Task: estimate the ML-DFT-r2SCAN result for orthorhombic Ag10Pd2Ba (Fmmm, orthorhombic).
Answer: plasmonic quality −ε1/ε2 at 633 nm 1.05